Estimated by a model fitted to DFT

{"compound": "4H-SiC", "space_group": "P63mc", "system": "P at the C position adjacent to vanadium in an interstitial position", "method": "ML-HSE", "binding energy (positive if they attract) (P_C(+1) + vanadium_i(+3) → P_C–vanadium_i(+4)) [eV]": -1.14}
{"compound": "fluorite CaF2", "system": "complex of In at a Ca site and a N_i interstitial", "method": "ML-estimated HSE06", "remark": "shallow levels aren't counted", "+2/+1 thermodynamic level (from VBM) [eV]": 3.12}
{"compound": "beta-Si3N4", "space_group": "P63/m", "system": "complex of Si replacing a N atom and an extra, interstitial Na atom", "method": "ML-estimated HSE06", "binding energy with pair and constituents neutral [eV]": 3.45}
{"compound": "BN", "space_group": "F-43m", "system": "Cu migration by the vacancy mechanism, zinc-blende, on B's site, paired with a vacancy of B, charge -5", "method": "surrogate r2SCAN", "energy barrier for diffusion (excluding formation) [eV]": 2.75}
{"compound": "alpha-Al2O3", "space_group": "R-3c", "system": "Si on Al's site next to Si on Al's site", "method": "ML-estimated HSE06", "binding energy (positive if they attract) (Si_Al(-1) + Si_Al(-1) → Si_Al–Si_Al(-2)) [eV]": 1.38}
{"compound": "baddeleyite (ZrO2)", "system": "nearest-neighbour configuration of Al occupying one Zr site and In substituting for Zr", "method": "ML-estimated HSE06", "remark": "shallow levels aren't counted", "transition level above valence band (0/-2) [eV]": 1.51}
{"compound": "hafnon, HfSiO4", "system": "1NN complex of substitutional Zr on the Si site with the N_i defect", "method": "ML-estimated HSE06", "remark": "shallow levels aren't counted", "+3/+2 charge-state transition energy above the VBM [eV]": 0.97}
{"compound": "wurtzite GaN", "system": "C substituting for Ga paired with a Nb atom occupying a Ga site", "method": "ML-HSE06", "stabilization energy of the pair in C_Ga(+1) + Nb_Ga(+1) → C_Ga–Nb_Ga(+2) [eV]": 0.24}
{"compound": "anatase TiO2", "system": "nearest-neighbour pair of K at a site normally held by Ti and the As_O substitutional defect", "method": "ML-estimated HSE06", "remark": "shallow levels aren't counted", "transition level for -1/-2 relative to the VBM [eV]": 2.85}
{"compound": "diamond cubic Si", "space_group": "Fd-3m", "system": "interstitial F next to interstitial Si", "method": "ML-predicted HSE06", "E_B (neutral) [eV]": 2.1}
{"compound": "bixbyite In2O3", "system": "Al occupying one In site immediately neighbouring a single Cu interstitial", "method": "estimated HSE06", "binding energy of the +2 complex [eV]": 0.52}
{"compound": "rutile GeO2", "system": "first-neighbour pair formed by interstitial H and Ag on the Ge sublattice", "method": "ML-HSE06", "binding energy of the neutral pair [eV]": 3.89}
{"compound": "wurtzite AlN", "system": "first-neighbour pair formed by the Mn-on-Al substitution and Mn substituting for Al", "method": "ML-HSE06", "stabilization energy of the pair in Mn_Al(+1) + Mn_Al(+1) → Mn_Al–Mn_Al(+2) [eV]": -0.12}
{"compound": "HfO2", "space_group": "Pca21", "system": "La on Hf's site next to interstitial Na", "method": "ML-HSE06", "remark": "shallow levels aren't counted", "+1/0 thermodynamic level (from VBM) [eV]": 0.6}
{"compound": "β-Ga2O3", "system": "Ba in place of one Ga atom next to substitutional Nb on the Ga sublattice", "method": "ML-estimated HSE06", "energy gain upon Ba_Ga(-1) + Nb_Ga(+2) → Ba_Ga–Nb_Ga(+1) [eV]": 1.06}
{"compound": "diamond", "system": "I on the C sublattice in the first coordination shell of Al substituting for C", "method": "ML-HSE06", "fixed-charge binding energy (q = -1) [eV]": 0.93}